Output of a DFT surrogate for possibly hypothetical materials.

amorphous Si44Al40Hf16 oxide | ML-r2SCAN+rVV10 (remark: a learned potential made the glass) | formation energy -3.15 eV/atom
glassy Y0.63Zr0.37O0.808N0.585 | ML-r2SCAN+rVV10 (remark: a learned potential made the glass) | formation energy -2.85 eV/atom
glassy Si40Ge13Te47 | ML-r2SCAN+rVV10 (remark: a learned potential made the glass) | formation energy 0.08 eV/atom
glassy Si0.87Ta0.13O1.165N0.6 | ML-r2SCAN+rVV10 (remark: a learned potential made the glass) | formation energy -2.22 eV/atom
melt-quenched amorphous Mo33Pt35Zr15Co17 | ML-DFT-r2SCAN (remark: a learned potential made the glass) | formation energy -0.20 eV/atom
amorphous P93Zr7 oxide | ML-r2SCAN+rVV10 (remark: a learned potential made the glass) | formation energy -2.33 eV/atom
glassy 40.9Al2O3–54SiO2–5.1La2O3 (mol%) | ML-r2SCAN+rVV10 (remark: a learned potential made the glass) | formation energy -3.15 eV/atom
glassy 34.4Al2O3–21.9Ta2O5–29.7HfO2–14.1SiO2 (mol%) | ML-r2SCAN+rVV10 (remark: a learned potential made the glass) | formation energy -3.21 eV/atom
glassy Sb14Se86 | ML-r2SCAN+rVV10 (remark: a learned potential made the glass) | formation energy 0.02 eV/atom
glassy 66HfO2–14TiO2–15SrO–5ZrO2 (mol%) | ML-r2SCAN+rVV10 (remark: a learned potential made the glass) | formation energy -3.64 eV/atom
glassy 87SiO2–8.5B2O3–4.5Nb2O5 (mol%) | ML-r2SCAN+rVV10 (remark: a learned potential made the glass) | formation energy -2.91 eV/atom
amorphous Hf49Zr36Al15 oxynitride with 13% N | ML-r2SCAN+rVV10 (remark: a learned potential made the glass) | formation energy -3.35 eV/atom
glassy 36TeO2–33SiO2–31ZnO (mol%) | ML-r2SCAN+rVV10 (remark: a learned potential made the glass) | formation energy -1.91 eV/atom
glassy W46In14Se40 | ML-r2SCAN+rVV10 (remark: a learned potential made the glass) | formation energy -0.10 eV/atom
glassy Ca0.66Si0.34O0.712N0.418 | ML-r2SCAN+rVV10 (remark: a learned potential made the glass) | formation energy -2.47 eV/atom
glassy In15Ga6Te79 | ML-r2SCAN+rVV10 (remark: a learned potential made the glass) | formation energy -0.11 eV/atom